Estimated by a model fitted to DFT

Calculations on a complex of a single H interstitial and one Cl atom in place of a host Ge atom at nearest-neighbour separation in diamond-cubic Ge (space group Fd-3m) with ML-predicted HSE06 yield a binding energy of the complex formed via Cl_Ge(+1) + H_i(+1) → Cl_Ge–H_i(+2) of 1.84 eV.
With estimated HSE06, we obtain for Li on Al's site next to Sc on Al's site in α-Al2O3 a binding energy of the complex formed via Li_Al(-2) + Sc_Al(0) → Li_Al–Sc_Al(-2) of 0.21 eV.